Compound & Space group & Case & Theory & Result \\
\hline
CaZn2Cl6 & I-42d & - & ML-r2SCAN & Tr(κ$_L$)/3 of the isotopically pure material at 300 K (BTE, r2SCAN functional) 0.5 W/m·K \\
BaMn$_8$O$_{16}$ (barium manganese oxide) & P2/c & 300 K & ML-r²SCAN+U & isotopically pure κ$_{ph}$ 6 W/m·K \\
FrMgVF$_6$ (francium magnesium vanadium fluoride) & Imma & 300 K & ML-r²SCAN+U & isotopically pure κ$_{ph}$ 1.9 W/m·K \\
Ca$_4$N$_2$Te & R$\bar{3}$ & - & ML-r2SCAN & Tr(κ$_L$)/3 of the isotopically pure material at 300 K (BTE, r2SCAN functional) 3.0 W/m·K \\
Mn$_2$GaCr$_3$O$_8$ (manganese gallium chromium oxide) & R$\bar{3}$m & 300 K & ML-r²SCAN+U & isotopically pure κ$_{ph}$ 28 W/m·K \\
PrWN3 (praseodymium tungsten nitride) & Cmcm & at 300 kelvin & ML-r2SCAN & isotopically pure κ$_{ph}$ 11 W/m·K \\
NiTiIrO$_6$ (nickel titanium iridium oxide) & P$\bar{3}$1c & 300 K & ML-r²SCAN+U & isotopically pure κ$_{ph}$ 7 W/m·K \\
Tm$_3$YC$_3$ (thulium yttrium carbide) & R3c & temperature: 300 & ML-r2SCAN & Tr(κ$_L$)/3 of the isotopically pure material at 300 K (BTE, r2SCAN functional) 4 W/m·K \\
K$_2$NaGaSb$_2$ (potassium sodium gallium antimonide) & Ibam & temperature: 300 & ML-r²SCAN+rVV10 & Tr(κ$_L$)/3 of the isotopically pure material at 300 K (BTE, r2SCAN functional) 1.6 W/m·K \\
CaVSi2O6 & C2/c & at 300 K & ML-r²SCAN+U & isotopically pure κ$_{ph}$ 8 W/m·K \\
As$_8$Ge$_3$Si$_3$ & P$\bar{1}$ & 300 K & ML-r2SCAN & isotopically pure κ$_{ph}$ 12 W/m·K \\
Fe4Cu3Bi5S2IO18 & C2/c & at 300 K & ML-r²SCAN+rVV10 & isotopically pure κ$_{ph}$ 1.2 W/m·K \\